Machine-learning estimates, not calculations

We ran ML-r2SCAN+rVV10 on YCo₅(0001) (P6/mmm)/InOF(100) (Fddd) (remark: this method failed a lab check: work of separation) and found that its work of separation is 2.43 J/m².
We ran ML-r2SCAN+rVV10 on BN(0001) (P6₃/mmc)/BaSi₂O₅(100) (Pnma) and found that its work of separation is 0.3 J/m².
When Ti₂C(111) (Fd3̄m)/Nb₂GaC(0001) (P6₃/mmc) is calculated with ML-r2SCAN+rVV10, the work of separation is 5.66 J/m².
We ran ML-r2SCAN+rVV10 on SrTl(110) (Pm3̄m)/PtO₂(010) (Pnnm) (remark: this method failed a lab check: work of separation) and found that its work of separation is 3.87 J/m².
We ran ML-r2SCAN+rVV10 on P21/m Ir4Si5(100) on P-3m1 PtS2(0001) (remark: this method failed a lab check: work of separation) and found that its work of separation is 1.27 J/m².
When LaRh₂(100) (Fd3̄m)/LaAlO₃(100) (Pm3̄m) is calculated with ML-r2SCAN+rVV10 (remark: this method failed a lab check: work of separation), the work of separation is 2.14 J/m².
We ran ML-r2SCAN+rVV10 on W₂C(010) (Pbcn)/Ag₂SiO₃(010) (P2₁2₁2₁) (remark: this method failed a lab check: work of separation) and found that its work of separation is 3.35 J/m².
We ran ML-r2SCAN+rVV10 on TiSi₂(010) (Cmcm)/LuS(100) (Fm3̄m) and found that its work of separation is 2.06 J/m².
When a Fe(110)/BN(110) (zinc blende structure) stack is calculated with ML-r2SCAN+rVV10 (remark: this method failed its lab check), the work of separation is 2.52 J/m².
We ran ML-r2SCAN+rVV10 on Fm-3m Rh(111) on I4/mcm W5Si3(110) and found that its work of separation is 5.14 J/m².
When Li₃P(101̄0) (P6₃/mmc)/Li₃As(101̄0) (P6₃/mmc) is calculated with ML-r2SCAN+rVV10, the work of separation is 1.27 J/m².
We ran ML-r2SCAN+rVV10 on LaMg₃(110) (Fm3̄m)/Co(0001) (P6₃/mmc) and found that its work of separation is 3 J/m².
We ran ML-r2SCAN+rVV10 on NbP(001) (I4₁md)/LaCuO₂(112̄0) (R3̄m) (remark: this method failed a lab check: work of separation) and found that its work of separation is 2.36 J/m².
When Cu₂O(110) (Pn3̄m)/BeSe(110) (F4̄3m) is calculated with ML-r2SCAN+rVV10, the work of separation is 0.8 J/m².
We ran ML-r2SCAN+rVV10 on FeAl₃Si₂(100) (Pbcn)/RuSb₂(010) (Pnnm) (remark: this method failed a lab check: work of separation) and found that its work of separation is 2.08 J/m².
When Ta(110) (Im3̄m)/Hf₅Ge₃(101̄0) (P6₃/mcm) is calculated with ML-r2SCAN+rVV10, the work of separation is 4.64 J/m².